tetragonal strontium dysprosium magnesium oxide (Sr3Dy8MgO16) (I4_1/a) was studied in ML-r2SCAN+rVV10, where its effective mass of electrons equals 0.70 m_e.

Within ML-r²SCAN, amorphous SiO2/HfO2 with an oxide layer of 75% V and 25% Li (remark: a learned potential made the glass; this method failed a lab check; the HfO2 is largely crystalline) is found to have a threshold voltage shift ΔVth of -0.522 V.

Within ML-HSE06 on a learned potential's paths, Ba migration by the vacancy mechanism in Ba5CaO6 (C2/m) (charge: 2, path: the easiest) is found to have an activation energy for migration of 1.18 eV.

Within ML-r²SCAN, hexagonal copper zirconium oxide (CuZr3O2) (P6_3/mmc) is found to have a bulk elastic modulus of 169 GPa.

Within ML-r2SCAN+rVV10, Si-B-O-N glass (cation ratio Si:B = 75:25, N/(N+O) = 0.3) (remark: a learned potential made the glass) is found to have a per-atom formation energy of -2.22 eV per atom.

Within ML-r2SCAN+rVV10, the Tl(0001)/rock salt-type BaO(110) interface (remark: this method failed a lab check) is found to have a work of separation of 0.80 J/m^2.

rhombohedral titanium niobium sulfide (Ti3NbS8) (R-3m) was studied in ML-r2SCAN+rVV10, where its predicted bandgap energy equals 0.00 eV.

Within an ML model of a dielectric-dependent hybrid + SOC, Sr0.5Pb0.5Sn0.75Ti0.25O3/Ca0.5Pb0.5HfO3 on LaScO3(001) (remark: this method failed a lab check) is found to have a CBM of the second layer relative to the first layer of 0.90 eV.

Within ML-r²SCAN, the ErAu/InAs(001) interface is found to have an interface energy per unit area of -0.36 J/m^2.

SrBiMgO4 (Imma) was studied in ML-HSE, where its predicted bandgap energy equals 0.03 eV.

Within ML-r2SCAN+rVV10 with HSE06 band edges, Fm-3m Cu(100) on P-3m1 CaMg2Sb2(0001) (remark: this method failed a lab check) is found to have an electron barrier height of 0.49 eV.

Within ML-r²SCAN, the neutral bismuth vacancy in eulytine (Bi4Si3O12) (in the bismuth-rich limit) is found to have a ΔEf of 7.99 eV.

Within ML-r²SCAN, orthorhombic intermetallic Ti3Mn2Ir (Cmmm) is found to have a bulk elastic modulus of 178 GPa.

Within ML-r²SCAN, orthorhombic intermetallic MgPdAg(130) (Cmcm) is found to have a surface energy σ of 1.09 J/m^2.

Within ML-r²SCAN, hexagonal Sc3B5C (P-62m) is found to have a bulk elastic modulus of 206 GPa.

amorphous Sb71Sc29 oxynitride with 40% N was studied in an ML model of a learned potential, where its volumetric mass density equals 4.97 g/cc.

Within ML-r2SCAN+rVV10, Pnma Fe3C(010) on P63/mmc InSe(0001) (remark: this method failed a lab check) is found to have a work of separation of 1.30 J/m^2.

Within ML-r2SCAN+rVV10, monoclinic intermetallic YSrAl(100) (P2_1/m) is found to have a work function φ of 2.59 eV.

Within ML-r2SCAN with HSE06 band edges, YZn on Si(111), with segregated Ir (remark: this method failed a lab check) is found to have an electron barrier height of 0.33 eV.

rhombohedral sodium erbium oxide (NaErO2) (R-3m) was studied in ML-r²SCAN, where its effective mass of electrons equals 0.51 m_e.

Within ML-GGA-PBEsol, the (01-11) surface of LaMgCu2Zn2 (P-3m1) is found to have a work function φ of 3.47 eV.

Within ML-r²SCAN, the dilute limit of Al doping in tetragonal Sn (I4_1/amd) is found to have a heat of solution ΔH_sol from the pure element of 0.38 eV.

Within ML-r2SCAN+rVV10, P-4m2 AlInAs2(112) [zincblende (110)] on Fd-3m HgGa2S4(110) (remark: this method failed a lab check) is found to have a work of separation of 0.90 J/m^2.

triclinic C7H9NO2 (P-1) was studied in ML-HSE, where its predicted bandgap energy equals 4.12 eV.